Machine-learning estimates for real and hypothetical materials

ML-r²SCAN predicts that Au and P on each other's sites in PAu6 [Cmcm] (charge: 0) has a formation energy of a close antisite pair of 0.71 eV.
ML-r²SCAN predicts that the In_Sb–Sb_In double antisite in InBa2SbSe5 [Cmc2_1] (charge: 0) has a formation energy of a close antisite pair of 0.61 eV.
ML-r²SCAN gives the Mo_Ta–Ta_Mo double antisite in Co2Mo2Ta [P4/mbm] (charge: 0) a formation energy of a close antisite pair of -0.04 eV.
ML-r²SCAN predicts that the In_Ni–Ni_In double antisite in InNiLa [P-62m] (charge: 0) has a formation energy of a close antisite pair of 1.16 eV.
ML-r²SCAN gives the Ag_W–W_Ag double antisite in Ag3W [P6_3/mmc] (charge: 0) a formation energy of a close antisite pair of 1.19 eV.
ML-r²SCAN gives the Cu_Ga–Ga_Cu double antisite in Ga2Cu2O5 [Pna2_1] (charge: 0) a formation energy of a close antisite pair of 0.87 eV.
ML-r²SCAN gives the Ni_Pd–Pd_Ni double antisite in Ni15Pd2Y2 [R-3m] (charge: 0) a formation energy of a close antisite pair of -0.15 eV.
ML-r²SCAN predicts that the Pt_Lu–Lu_Pt double antisite in Pt2Lu [P-1] (charge: 0) has a formation energy of a close antisite pair of 3.12 eV.
ML-r²SCAN predicts that Hg and Tc on each other's sites in BaTc4HgO16 [C2/m] (charge: 0) has a formation energy of a close antisite pair of 4.48 eV.
ML-r²SCAN predicts that the Zn_Pt–Pt_Zn double antisite in ZnPtLa [Pnma] (charge: 0) has a formation energy of a close antisite pair of 0.94 eV.
ML-r²SCAN gives the Hf_Ni–Ni_Hf double antisite in NiCoHf2 [Amm2] (charge: 0) a formation energy of a close antisite pair of 2.38 eV.
ML-r²SCAN predicts that the Pd_As–As_Pd double antisite in PdCrAs [P-62m] (charge: 0) has a formation energy of a close antisite pair of 1.51 eV.
ML-r²SCAN gives the Si_Ge–Ge_Si double antisite in GeSiB5 [Cm] (charge: 0) a formation energy of a close antisite pair of -0.09 eV.
ML-r²SCAN predicts that the Au_Ga–Ga_Au double antisite in AuAgGa3Y7 [P-31m] (charge: 0) has a formation energy of a close antisite pair of 0.07 eV.
ML-r²SCAN gives the In_Fe–Fe_In double antisite in InFe3 [Fm-3m] (charge: 0) a formation energy of a close antisite pair of 0.28 eV.
ML-r²SCAN predicts that the Mg_Au–Au_Mg double antisite in MgAu [P2_1/m] (charge: 0) has a formation energy of a close antisite pair of 1.30 eV.
ML-r²SCAN gives the Mo_Ti–Ti_Mo double antisite in Mo3Ti [Fm-3m] (charge: 0) a formation energy of a close antisite pair of 0.08 eV.
ML-r²SCAN predicts that the Li_Ru–Ru_Li double antisite in InRuLi2 [F-43m] (charge: 0) has a formation energy of a close antisite pair of 0.08 eV.
ML-r²SCAN gives Mn and Ir on each other's sites in Mn7ZnP8Ir8 [Cmmm] (charge: 0) a formation energy of a close antisite pair of 0.37 eV.
ML-r²SCAN gives the Ca_Ti–Ti_Ca double antisite in TiCa4O6 [R-3c] (charge: 0) a formation energy of a close antisite pair of 2.73 eV.
ML-r²SCAN gives the Pb_Th–Th_Pb double antisite in Pb3Th [Pm-3m] (charge: 0) a formation energy of a close antisite pair of 1.85 eV.
ML-r²SCAN predicts that Nb and Ca on each other's sites in CaNb3O8 [C2221] (charge: 0) has a formation energy of a close antisite pair of 1.43 eV.
ML-r²SCAN predicts that the Ir_Si–Si_Ir double antisite in Ir3BiSi7 [R-3c] (charge: 0) has a formation energy of a close antisite pair of 2.87 eV.
ML-r2SCAN+rVV10 predicts that a single V ↔ S site swap in C4H4S2V2 [P-1] (charge: 0) has a formation energy of a close antisite pair of 4.76 eV.
ML-r²SCAN predicts that Ba and Ca on each other's sites in Ba5Ca [Cmmm] (charge: 0) has a formation energy of a close antisite pair of -0.10 eV.
ML-r²SCAN predicts that the Ag_Pt–Pt_Ag double antisite in PtAgS2 [P-4m2] (charge: 0) has a formation energy of a close antisite pair of 0.19 eV.
ML-r²SCAN gives Hg and La on each other's sites in La2HgO4 [P-3m1] (charge: 0) a formation energy of a close antisite pair of 2.70 eV.
ML-r²SCAN gives the Ca_Ge–Ge_Ca double antisite in CaGeN2 [P4/nmm] (charge: 0) a formation energy of a close antisite pair of 4.11 eV.
ML-r²SCAN gives the Ru_P–P_Ru double antisite in Ru3P4 [Pnma] (charge: 0) a formation energy of a close antisite pair of 3.71 eV.
ML-r²SCAN gives the Au_Sc–Sc_Au double antisite in AuSc [P2_1/m] (charge: 0) a formation energy of a close antisite pair of 2.40 eV.
ML-r²SCAN predicts that the La_Eu–Eu_La double antisite in Eu13La2 [P-1] (charge: 0) has a formation energy of a close antisite pair of -0.06 eV.
ML-r²SCAN predicts that the In_As–As_In double antisite in indium arsenide (InAs) [F-43m] (charge: 0) has a formation energy of a close antisite pair of 2.90 eV.